The ML-estimated longitudinal velocity of LuSbGe0.02Ni0.98 (F-43m) is 4400 m/s.